Machine-learning estimates, not calculations

crystal, functional, remark, work of separation [J m-2]
TiAl(101) deposited on CeO2(110), surrogate r2SCAN+rVV10, this method failed a lab check: a work of adhesion's change between two substrates, 2.28
delafossite PtCoO2(0001)/cubic GaSb(111)A, surrogate r2SCAN+rVV10, this method failed a lab check: work of separation, 3.6
Fm-3m Cu(100) on I4/mmm VNi3(112), surrogate r2SCAN+rVV10, -, 3.93
trigonal NiTe2(0001)/cubic LiBr(100), surrogate r2SCAN+rVV10, this method failed a lab check: work of separation, 0.22
monoclinic Pt3Si(10-1)/hexagonal LaCu2(10-11), surrogate r2SCAN+rVV10, -, 3.32
cubic Ti2C(110)/rhombohedral NaHF2(01-12), surrogate r2SCAN+rVV10, this method failed a lab check: work of separation, 1.57
P-3m1 ZrSe2(0001) on Pnma ScAlO3(110), surrogate r2SCAN+rVV10, -, 0.34
cubic YH2(110)/hexagonal Re(10-10), surrogate r2SCAN+rVV10, -, 2.51
Fm-3m HfN(100) on P-3m1 MgI2(01-11), surrogate r2SCAN+rVV10, this method failed a lab check: work of separation, 0.56
tetragonal TiSb2(101)/cubic Xe(100), surrogate r2SCAN+rVV10, this method failed a lab check: work of separation, 0.18
Cd(0001) on Ti5Si3(10−10) (Mn5Si3 structure), surrogate r2SCAN+rVV10, "this method has passed no lab check, and failed one on pairs that react", 1.68
Chevrel-phase Mo3Te4(01-12)/rhombohedral PdCoO2(0001), surrogate r2SCAN+rVV10, -, 1.9
cubic LuMg(110)/C-type Dy2O3(110), surrogate r2SCAN+rVV10, this method failed a lab check: work of separation, 2
cubic MgPd(100)/hexagonal Ti(10-10), surrogate r2SCAN+rVV10, -, 4.1
hexagonal AlB2(10-12)/tetragonal KN3(001), surrogate r2SCAN+rVV10, this method failed a lab check: work of separation, 1.14
β-Ta2N(0001)/orthorhombic W2C(010), surrogate r2SCAN+rVV10, -, 5.96